{"formula": "Rb2CuVO4", "sg": "C2/c, monoclinic", "xc": "ML-r2SCAN", "vibrational free energy (200 K) [meV/atom]": 31.3}
{"formula": "CaNb3AlAg2S7", "sg": "Cm, monoclinic", "xc": "ML-r2SCAN", "vibrational free energy (200 K) [meV/atom]": 24.6}
{"formula": "Ra3BiAlO6", "sg": "C2, monoclinic", "xc": "ML-r2SCAN", "vibrational free energy (200 K) [meV/atom]": 25.3}
{"formula": "Ba2YAg5S6", "sg": "C2/m", "xc": "ML-r2SCAN", "vibrational free energy (200 K) [meV/atom]": -6.5}
{"formula": "CsC5", "sg": "R3, rhombohedral", "xc": "ML-r2SCAN", "vibrational free energy (200 K) [meV/atom]": 116.3}
{"formula": "MgLaMo2O8", "sg": "I-4, tetragonal", "xc": "ML-r2SCAN+U", "vibrational free energy (200 K) [meV/atom]": 54.2}
{"formula": "Sb12As3PSe32", "sg": "R3m, rhombohedral", "xc": "ML-r2SCAN+rVV10", "vibrational free energy (200 K) [meV/atom]": -12.0}
{"formula": "Ho3Ga2Ag3S9", "sg": "C2/m, monoclinic", "xc": "ML-r2SCAN", "vibrational free energy (200 K) [meV/atom]": 4.9}
{"formula": "TiAl2", "sg": "Fddd, orthorhombic", "xc": "ML-r2SCAN", "vibrational free energy (200 K) [meV/atom]": 38.6}
{"formula": "NiFeV2O7", "sg": "P-1, triclinic", "xc": "ML-r2SCAN+U", "vibrational free energy (200 K) [meV/atom]": 62.4}
{"formula": "NbCrB4", "sg": "P6/mmm", "xc": "ML-r2SCAN", "vibrational free energy (200 K) [meV/atom]": 88.6}
{"formula": "Pb3Al2F12", "sg": "P21/c, monoclinic", "xc": "ML-r2SCAN+U", "vibrational free energy (200 K) [meV/atom]": 32.5}
{"formula": "Ca3ZnSb2O9", "sg": "P-3m1, trigonal", "xc": "ML-r2SCAN", "vibrational free energy (200 K) [meV/atom]": 50.0}
{"formula": "Ca2BeBiSb", "sg": "Cmc21, orthorhombic", "xc": "ML-r2SCAN+rVV10", "vibrational free energy (200 K) [meV/atom]": 5.4}
{"formula": "HfZr3Sn4O12", "sg": "P1, triclinic", "xc": "ML-r2SCAN", "vibrational free energy (200 K) [meV/atom]": 42.3}
{"formula": "Eu2GeO4", "sg": "Pnma, orthorhombic", "xc": "ML-r2SCAN", "vibrational free energy (200 K) [meV/atom]": 36.8}
{"formula": "Ca4ScAsS4", "sg": "I4/mmm", "xc": "ML-r2SCAN", "vibrational free energy (200 K) [meV/atom]": 18.9}
{"formula": "Al3As2S", "sg": "Immm, orthorhombic", "xc": "ML-r2SCAN", "vibrational free energy (200 K) [meV/atom]": 22.5}
{"formula": "NaErW2O8", "sg": "P2/c, monoclinic", "xc": "ML-r2SCAN", "vibrational free energy (200 K) [meV/atom]": 56.9}
{"formula": "Mo4TiGe4", "sg": "I4/m", "xc": "ML-r2SCAN", "vibrational free energy (200 K) [meV/atom]": 19.4}
{"formula": "Sr2NiTeO6", "sg": "I4/m, tetragonal", "xc": "ML-r2SCAN+U", "vibrational free energy (200 K) [meV/atom]": 47.5}
{"formula": "Zr7Al7Sb9O45", "sg": "P1, triclinic", "xc": "ML-r2SCAN", "vibrational free energy (200 K) [meV/atom]": 67.1}
{"formula": "ordered Sn0.25Ge0.25Si0.5", "sg": "I-42d, tetragonal", "xc": "ML-r2SCAN", "vibrational free energy (200 K) [meV/atom]": 26.2}
{"formula": "ordered GeTe0.5S0.5", "sg": "R3m, rhombohedral", "xc": "ML-r2SCAN+rVV10", "vibrational free energy (200 K) [meV/atom]": -6.5}